## ordered LaSb0.75As0.25 (Pm-3m)
ML-r2SCAN+rVV10 results
shear modulus: 36.0 GPa

## Mo6WNb (P4/mmm)
ML-r2SCAN meta-GGA results
shear modulus: 125 GPa

## SnZn2Rb (P63/mmc)
ML-r2SCAN meta-GGA results
shear modulus: 15.9 GPa

## Sn5CuCo4Ti3Zr2 (I-4m2)
ML-r2SCAN meta-GGA results
shear modulus: 71 GPa

## AcCaF6 (R-3)
ML-r2SCAN meta-GGA results
shear modulus: 16.5 GPa

## Sn3In8Sr3 (Immm)
ML-r2SCAN meta-GGA results
shear modulus: 12.7 GPa

## AuZr6Te2 (P-62m)
ML-r2SCAN meta-GGA results
shear modulus: 55 GPa

## MoNb3Cu4 (P4/mmm)
ML-r2SCAN meta-GGA results
shear modulus: 51 GPa